compound; method; mass per unit volume [g/cc]
Ga2O3-MgO glass (molar ratio 90.5:9.5); an ML model of a learned potential; 4.22
amorphous Si58Al24Y18 oxynitride with 40% N; an ML model of a learned potential; 3.30
Se42Ga33Sb16As9 glass; an ML model of a learned potential; 4.98
Si0.87Al0.13O1.18N0.5 glass; an ML model of a learned potential; 2.57
Se62Ge34Si4 glass; an ML model of a learned potential; 4.16
Y2O3-Ta2O5-SiO2 glass (molar ratio 55.7:18.3:26.1); an ML model of a learned potential; 5.49
amorphous Sb29S71; an ML model of a learned potential; 3.61
Al2O3-SiO2-Ta2O5 glass (molar ratio 41.3:55.1:3.6); an ML model of a learned potential; 2.87
Si40Te28Sb17S15 glass; an ML model of a learned potential; 4.04
amorphous Sb31Ga9Te60; an ML model of a learned potential; 5.84
Se25Te75 glass; an ML model of a learned potential; 5.53
Se59Ga32Te9 glass; an ML model of a learned potential; 4.61